Approximate values: calculated results with some random noise added.

Turning to Ge on Si's site next to interstitial N in diamond cubic Si (Fd-3m), the approximate HSE06 association energy (neutral defects, positive means attraction) amounts to about 0.25 eV.
Based on approximate HSE06, the association energy (neutral defects, positive means attraction) for a pair made of a C-for-O substitution and a S-for-O substitution in beta-gallium oxide (C2/m) is estimated at 1.44 eV.
We report the approximate HSE06 association energy (neutral defects, positive means attraction) for a pair made of a Hf-for-Al substitution and a S-for-N substitution in w-aluminum nitride as about 0.8 eV.
The value we adopt for the approximate HSE06 association energy (neutral defects, positive means attraction) of a pair made of a substitutional Bi impurity and a substitutional Zn impurity in silicon-I is about 1.57 eV.
What does approximate HSE06 give for the association energy (neutral defects, positive means attraction) of Al on Hf's site next to interstitial H in HfO2 (Pca21)? about 5.30 eV.
In this work, the association energy (neutral defects, positive means attraction) for a pair made of a Mg-for-Si substitution and a P-for-Si substitution in 4H-silicon carbide at the approximate HSE06 level is 3.35 eV.
According to approximate HSE06, the association energy (neutral defects, positive means attraction) for Si on C's site next to Sn on C's site in C (Fd-3m) equals -3.31 eV.
The approximate HSE06 number for the association energy (neutral defects, positive means attraction) of a pair made of an Al-for-Sc substitution and an O vacancy in cubic scandium oxide is -0.16 eV.
Here the association energy (neutral defects, positive means attraction) for a pair made of a F-for-O substitution and an Y-for-Hf substitution in baddeleyite-type hafnium oxide is given by approximate HSE06 as about 5.5 eV.
For a pair made of a N-for-O substitution and the H interstitial in beta-gallium oxide, the approximate HSE06 association energy (neutral defects, positive means attraction) is about 2.95 eV.
For a pair made of an Al-for-Mg substitution and an O vacancy in magnesium oxide (Fm-3m), approximate HSE06 gives the association energy (neutral defects, positive means attraction) as about 0.50 eV.
Approximate HSE06 association energy (neutral defects, positive means attraction) for a pair made of a Cd-for-Ga substitution and a Sc-for-Ga substitution in wurtzite gallium nitride: -0.20 eV.
The approximate HSE06 number for the association energy (neutral defects, positive means attraction) of Hf on Al's site next to a vacancy of Al in rhombohedral LaAlO3 (R-3c) is about 4.4 eV.
In the case of a pair made of an As-for-Si substitution and a B-for-C substitution in 4H-silicon carbide, the association energy (neutral defects, positive means attraction) from approximate HSE06 is about 3.81 eV.
The approximate HSE06 number for the association energy (neutral defects, positive means attraction) of a pair made of a C-for-O substitution and a Ta-for-Hf substitution in hafnium oxide (Pca21) is 2.53 eV.
